Estimated by a model fitted to DFT

Ta2B(001) deposited on V2B3(010); ML-predicted r2SCAN+rVV10; work per unit area to separate the interface into two free surfaces: 6.22 J/m2
AlB2-type YSi2(10-10) deposited on InP(100); ML-predicted r2SCAN+rVV10 (remark: this method failed a lab check: work of separation); work per unit area to separate the interface into two free surfaces: 1.95 J/m2
TiC(100) deposited on YPt3(100); ML-predicted r2SCAN+rVV10; work per unit area to separate the interface into two free surfaces: 3.22 J/m2
I4/mmm NbPd3(001) on P-43m Cu3TaS4(110); ML-predicted r2SCAN+rVV10 (remark: this method failed a lab check: work of separation); work per unit area to separate the interface into two free surfaces: 2.04 J/m2
TaAs(103) deposited on Fe3Al(111); ML-predicted r2SCAN+rVV10; work per unit area to separate the interface into two free surfaces: 2.78 J/m2
Cd(10-10) deposited on Sn(110); ML-predicted r2SCAN+rVV10; work per unit area to separate the interface into two free surfaces: 1.07 J/m2
LaRu2(100) deposited on ZnAs2(100); ML-predicted r2SCAN+rVV10 (remark: this method failed a lab check: work of separation); work per unit area to separate the interface into two free surfaces: 2.71 J/m2
W2C(010) deposited on YB12(111); ML-predicted r2SCAN+rVV10; work per unit area to separate the interface into two free surfaces: 5.46 J/m2
HoS(100) deposited on Sr2NBr(0001); ML-predicted r2SCAN+rVV10 (remark: this method failed a lab check: work of separation); work per unit area to separate the interface into two free surfaces: 0.43 J/m2
TiB(001) deposited on TiAl(001); ML-predicted r2SCAN+rVV10; work per unit area to separate the interface into two free surfaces: 4.67 J/m2
CaCN2(01-12) deposited on NiSi3P4(102); ML-predicted r2SCAN+rVV10; work per unit area to separate the interface into two free surfaces: 1 J/m2
Cu(110) deposited on W5Si3(110); ML-predicted r2SCAN+rVV10; work per unit area to separate the interface into two free surfaces: 4.3 J/m2
Fm-3m La(111) on Fm-3m Au(111); ML-predicted r2SCAN+rVV10; work per unit area to separate the interface into two free surfaces: 3.01 J/m2
Cu2ZnGeSe4(101) deposited on CuInSe2(101); ML-predicted r2SCAN+rVV10; work per unit area to separate the interface into two free surfaces: 1.38 J/m2
I4/mmm WSi2(001) on R3m Ga3PO7(11-20); ML-predicted r2SCAN+rVV10 (remark: this method failed a lab check: work of separation); work per unit area to separate the interface into two free surfaces: 2.5 J/m2
P63/mmc CuS(0001) on Fd-3m Si(111); ML-predicted r2SCAN+rVV10 (remark: this method failed a lab check: work of separation); work per unit area to separate the interface into two free surfaces: 2.46 J/m2